| compound | space group | system | method | remark | IP [eV] |
|---|---|---|---|---|---|
| NdSc(BO3)2 | R-3 | (11-20) surface | ML-r2SCAN+U+rVV10 | 4f levels left out | 6.7 |
| NaAsS2 | R-3m | (0001) surface | ML-DFT (r2SCAN) | - | 3.3 |
| CaMgMnP₂ | No. 156 | (01-16) facet | ML-DFT (r2SCAN) | - | 3.9 |
| K₃Ti₅IBr₁₂ | No. 1 | (-211) facet | ML-r2SCAN+U+rVV10 | - | 4.4 |
| LiSbMg₂O₇ | No. 2 | (001) facet | ML-DFT (r2SCAN) | - | 6.2 |
| La2MoO6 | C2/c | (110) surface | ML-DFT (r2SCAN) | - | 6.1 |
| SnNb2O7 | Pa-3 | (100) surface | ML-DFT (r2SCAN) | - | 8.4 |
| LaHf3N5 | Cmcm | (130) surface | ML-DFT (r2SCAN) | - | 3.4 |